Values estimated by a neural network for materials that may not exist:

| compound | method | remark | result |
|---|---|---|---|
| a-Al0.8La0.2O1.5/GaN interface | ML-r2SCAN with hybrid band edges | a learned potential made the glass; this method failed a lab check | conduction band discontinuity (Al0.8La0.2O1.5 minus GaN) 2.43 eV |
| amorphous Al0.9Hf0.1O1.55 on InAlAs2 | ML-r2SCAN with hybrid band edges | a learned potential made the glass; this method failed a lab check | conduction band discontinuity (Al0.9Hf0.1O1.55 minus InAlAs2) 1.98 eV |